Formula	Symmetry	Case	Functional	Remark	(+/0) level relative to the valence band maximum [eV]
tetragonal CaCu2F6	I4/mmm	F vacancy (V_F)	ML-DFT-HSE06	further charges may be stable	2.48
CsTaWN4	P-3	N vacancy	ML-DD-RSH-CAM	further charges may be stable	2.98
hexagonal MoTeS	P6_3mc	substitutional F on the Te site (F_Te)	ML-r2SCAN+rVV10 with HSE06 band edges	further charges may be stable	0.51
P2O5	Cc	S on P's site	ML-r2SCAN with HSE06 band edges	further charges may be stable	3.88
orthorhombic CsSmSiSe4	P2_12_12_1	Si-on-Se antisite defect (Si_Se)	ML-r2SCAN+rVV10 with HSE06 band edges	further charges may be stable; 4f levels left out	1.34
orthorhombic La2S2(SeS3)	Aem2	Li interstitial (Li_i)	ML-r2SCAN+rVV10 with HSE06 band edges	further charges may be stable	1.85
monoclinic NbON	P2_1/c	substitutional Cl on the O site (Cl_O)	ML-DFT-HSE06	further charges may be stable	2.76
triclinic ZnTaO3F	P-1	substitutional Si on the Zn site (Si_Zn)	ML-r2SCAN with HSE06 band edges	further charges may be stable	4.91
orthorhombic Na2UO2(P2O7)	Pmmn	interstitial Na (Na_i)	ML-DFT-HSE06	further charges may be stable	3.32
cubic BiIrS	P2_13	substitutional P on the S site (P_S)	ML-r2SCAN with HSE06 band edges	further charges may be stable	0.23
perovskite CaSnO3	-	substitutional F on the O site (F_O)	ML-DFT-HSE06	further charges may be stable	4.20
monoclinic Ca6Sc2Ti21TeO50	P2_1	substitutional Nb on the Ti site (Nb_Ti)	ML-DFT-HSE06	further charges may be stable	2.75
tetragonal KPb	I4_1/acd	K-on-Pb antisite defect (K_Pb)	ML-r2SCAN+rVV10 with HSE06 band edges	further charges may be stable	0.31
orthorhombic Ga2AlN3	Imm2	substitutional W on the Ga site (W_Ga)	ML-DFT-HSE06	further charges may be stable	3.24
tetragonal MgAl2SiN4	I-42m	N vacancy (V_N)	ML-DFT-HSE06	further charges may be stable	3.97
tetragonal MgZn3S4	I-42m	interstitial Zn (Zn_i)	ML-DFT-HSE06	further charges may be stable	2.78
Ag8GeS6	Pna21	interstitial H	ML-DD-RSH-CAM	further charges may be stable	1.77
MgAl2O4	P4122	Al on Mg's site	ML-r2SCAN with HSE06 band edges	further charges may be stable	6.83
monoclinic Al6In3Ga4B2As15	Cc	substitutional Sn on the In site (Sn_In)	ML-DFT-HSE06	further charges may be stable	1.63
LiSrLuS3	C2/m	Sr on Li's site	ML-DFT-HSE06	further charges may be stable	2.68
triclinic CsSnSe3	P-1	substitutional O on the Se site (O_Se)	ML-r2SCAN+rVV10 with HSE06 band edges	further charges may be stable	0.36
cubic Ga7InP8	F-43m	P-on-Ga antisite defect (P_Ga)	ML-r2SCAN with HSE06 band edges	further charges may be stable	1.19
trigonal SrMg2S3	P-3m1	substitutional F on the S site (F_S)	ML-r2SCAN with HSE06 band edges	further charges may be stable	3.49
cubic GaP	F-43m	substitutional Cu on the P site (Cu_P)	ML-DFT-HSE06	further charges may be stable	0.53
tetragonal CdSN2	I-42d	N vacancy (V_N)	ML-DD-RSH-CAM	further charges may be stable	2.40
monoclinic PbTi2O5	C2	substitutional N on the O site (N_O)	ML-DFT-HSE06	further charges may be stable	0.70
cubic Cd3MgTe4	P-43m	Te-on-Mg antisite defect (Te_Mg)	ML-DFT-HSE06	further charges may be stable	0.64
Sc4TeS5	C2/m	S on Te's site	ML-DD-RSH-CAM	further charges may be stable	0.05
orthorhombic BeSiN2	Pna2_1	interstitial N (N_i)	ML-r2SCAN with HSE06 band edges	further charges may be stable	2.42
rhombohedral NaErS2	R-3m, No. 166	cobalt incorporated on the erbium sublattice	ML-r2SCAN with HSE06 band edges	further charges may be stable; 4f levels left out	0.60
monoclinic ZnMo2O7	P2_1	substitutional Fe on the Zn site (Fe_Zn)	ML-DFT-HSE06	further charges may be stable	2.93
Ca2LaNbO6	Pc	W on Nb's site	ML-DFT-HSE06	further charges may be stable	3.91